A fitted model's guesses for known or invented materials.

Sr3Zn2Pt4 in C2/m was studied in ML-r²SCAN+rVV10, where its C13 equals 51 GPa. Within ML-r²SCAN, Y3Ir2Si3 in Cmcm is found to have an electronic DOS at the Fermi energy of 0.42 per eV per atom. tetragonal Cr3B2 in P4/mbm was studied in ML-r²SCAN, where its phonon contribution to the Helmholtz free energy (T = 50 K) equals 75 meV atom⁻¹. Within ML-r²SCAN, trigonal HfCu2P2(11-20) in P-3m1 is found to have a scalar surface stress ½ Tr f (positive if tensile) of 0.8 N/m.